These calculated values have been blurred a little, so none is exact.

This section concerns Ti on Si's site next to a vacancy of Si in beta-Si3N4 (P63/m) (remark: Ti_Si–v_Si(-4) may not be converged; Ti_Si–v_Si can rearrange into a lower defect; v_Si can rearrange into a lower defect), whose binding energy of the complex for EF at midgap (energy released on pairing) in approximate HSE06 is 0.88 eV.
If approximate HSE06 is used for La on Al's site next to Si on Al's site in alpha-Al2O3 (R-3c), the resulting binding energy of the complex for La_Al× + Si_Al′ ⇌ (La_Al–Si_Al)′ (energy released on pairing) is about 0.63 eV.
Our approximate r2SCAN+rVV10 estimate of the unrelaxed interfacial cleavage energy for monolayer PbI2 on TiN(100) is about 0.20 J/m2.
The entry for chromium diffusing interstitially in zinc-blende GaSb (1+ charge state, unpaired electrons: 5) records the approximate r2SCAN 3D migration barrier as about 0.16 eV.
The approximate r2SCAN data give the Eb(sol–vac) (attraction positive) for diffusion of aluminum-site vanadium via aluminum vacancies in fcc Al as about 0.12 eV.
Next is Si substituting for Al, Ga or In at the In₀.₅Al₀.₅As/In₀.₅Ga₀.₅As(001) interface (1.44×10¹⁴ per cm²), where approximate r2SCAN puts the E(Ga site, 2nd In₀.₅Ga₀.₅As atomic layer) − E(main interface site) at about 0.1 eV.
Approximate r2SCAN | Cl (interstitial) at the boundary between the Si₀.₇₅Ge₀.₂₅ layer and the underlying Si(001) (1.69×10¹⁴ per cm²) (remark: the alloy is an ordered stand-in) | interfacial segregation energy (Si bulk reference) | -0.04 eV
The approximate r2SCAN with HSE06 band edges hole injection barrier for the interface between Er₅Si₃ and H-terminated diamond(110) (remark: this method failed its lab check; 4f levels left out) is about 1.0 eV.
Within approximate r2SCAN, the E(d = 5.45 Å) − E(nearest pair) for q = +2 (lowest found) for the complex formed by a silicon-for-gallium substitution and a silicon-for-gallium substitution in zinc-blende GaP (#216) comes to 0.07 eV.
In this work, the 3D migration barrier for fluorine diffusing interstitially in zinc-blende AlAs (1- charge state) at the approximate r2SCAN level is 1.9 eV.
The approximate r2SCAN value of the highest saddle-point energy for solute jumps for diffusion of silver-site niobium via silver vacancies in fcc Ag is about 0.69 eV.
This section concerns the interface of Si₀.₅Ge₀.₅ grown on (001) silicon (remark: the alloy is an ordered stand-in), whose barrier height for holes going from Si₀.₅Ge₀.₅ to Si in approximate HSE06 is 0.39 eV.
According to approximate HSE06, the binding energy of the complex for neutral defects (energy released on pairing) for the complex formed by a germanium-for-gallium substitution and a hafnium-for-gallium substitution in monoclinic Ga₂O₃ equals about -0.44 eV.
Within approximate HSE06, the (+/0) CTL above the VBM for S on N's site next to a vacancy of B in BN (F-43m) (remark: S_N–v_B(0) has rearranged away from the named sites) comes to about 1.13 eV.
[approximate r2SCAN] The activation energy for diffusion for diffusion of molybdenum-site germanium via molybdenum vacancies in bcc Mo is about 4.43 eV.
Approximate r2SCAN (0/−) CTL above the VBM for the complex formed by a lanthanum-for-hafnium substitution and a tantalum-for-hafnium substitution in monoclinic HfO₂ (#14): 3.5 eV.
For the E(Ge site, 2nd Si₀.₅Ge₀.₅ atomic layer) − E(main interface site) for magnesium substituted for germanium or silicon at the interface of Si₀.₅Ge₀.₅ grown on Si(001) (1.69×10¹⁴ per cm²) (remark: the alloy is an ordered stand-in), the approximate HSE06 value is about 0.1 eV.
